# Predictions of a model fitted to DFT for possibly hypothetical materials (not first-principles results)

formula & space group & theory & m$_{e}$* [m_0] \\
\hline
In2CuPtI6Br2 & P1 & ML-r2SCAN+rVV10 & 3.0 \\
C24H28ScN8PrS4 & I-4 & ML-r2SCAN+rVV10 & 7.2 \\
tetragonal ZnCdGe$_{2}$N$_{4}$ & #82 & ML-HSE06 with spin-orbit coupling where it matters, over all directions & 0.187 \\
triclinic C$_{17}$H$_{13}$F$_{4}$NOS & #2 & ML-r2SCAN+rVV10 & 7.1 \\
NaScHf2S6 & P-31m & ML-DFT-r2SCAN & 0.94 \\
Cs2MgBr4 & P4/mmm & ML-r2SCAN+rVV10 & 0.38 \\
α-Dy$_{2}$S$_{3}$ & - & ML-DFT-r2SCAN & 0.45 \\
triclinic AuS$_{2}$Br$_{2}$ & #2 & ML-r2SCAN+rVV10 & 0.98 \\